Machine-learning estimates, not calculations

crystal, functional, remark, work per unit area to separate the interface into two free surfaces [J/m2]
I-42d AgAlTe2(110) on I-42m Cu2CdGeTe4(110), ML-estimated r2SCAN+rVV10, -, 0.69
P6/mmm LaZn5(11-21) on F-43m BP(110), ML-estimated r2SCAN+rVV10, this method failed a lab check: work of separation, 1.97
trigonal TiTe2(0001)/cubic LaPt2(100), ML-estimated r2SCAN+rVV10, -, 1.39
cubic ZrRu(100)/MgCu2-type HfMo2(100), ML-estimated r2SCAN+rVV10, -, 5.19